Properties predicted by machine learning for possibly hypothetical materials (not calculations)

Within ML-r2SCAN, triclinic Rh2Y2O7 (P-1) is found to have an estimated bandgap energy of 0.03 eV.

Within ML-r2SCAN, tetragonal Pt2ScMg (P4/mmm) is found to have a Drude plasma energy ħΩ_p of 6.69 eV.

Within ML-r2SCAN+rVV10, monoclinic TaCrTe4 (C2/m) is found to have a bulk modulus K of 31.4 GPa.

Pbcn Mo2C(101) on Fm-3m NaF(100) was studied in ML-r2SCAN+rVV10 with HSE06 band edges (remark: this method failed a lab check), where its E_c − E_F at the interface equals 2.46 eV.

Within ML-r2SCAN+rVV10, orthorhombic RbC2N2I3 (Pmmn) is found to have a m_h of 2.27 m₀.

glassy Si0.37Ta0.34La0.29O1.01N0.68 was studied in ML-r2SCAN (remark: a learned potential made the glass), where its E_form equals -2.38 eV/atom.

The (120) surface of SrFe3O4SeCl (Pmn21) was studied in ML-r2SCAN, where its IP equals 5.24 eV.

Within ML-RPBE, a (0 0 1)-oriented surface of tetragonal AuMn4Ti5 (P4/mmm) is found to have a RPBE-calculated hydrogen adsorption energy ΔE_H* of -0.63 eV.